# Output of a DFT surrogate for materials that may not exist (not simulated directly)

Sr3CaSc4Pd24 in P-42m; ML-r²SCAN; plasma frequency: 3.32 eV
HgK2GeS4 in Pmn21, no. 31; ML-r²SCAN; static dielectric constant: 9.8
BaZrO3(100) with a Sc5Si3(10-10) overlayer; ML-r2SCAN+rVV10 with HSE06 band edges (remark: this method failed a lab check); electron Schottky barrier: 0.42 eV
CdY2S4(121) slab in Pnma, no. 62, from the bulk band edges; ML-HSE; E_vac − E_VBM: 6.87 eV